Estimated by a model fitted to DFT

formula & system & theory & remark & distance of the 0/-1 level below the conduction band [eV] \\
\hline
m-HfO2 & F on the O site beside substitutional Ag on the Hf sublattice & ML-estimated HSE06 & shallow levels aren't counted & 4.23 \\